Estimates, from a fitted model

# ML-estimated bulk modulus [GPa]; ML-estimated point of fusion [K]
La$_{0.6}$Bi$_{0.4}$RuAsO = 99 1563
SrMn4Sb12 = 54 1029
Zn$_2$Ge (zinc germanide) = 71 789
CsHfNO = 71 1675
CdZnNiF$_6$ (cadmium zinc nickel fluoride) = 96 1240
CoSI = 27.9 964
NaSb$_3$O$_8$ = 149 1511
Rb$_3$Bi$_2$As$_3$O$_{12}$ (space group C2/c) = 41.5 1146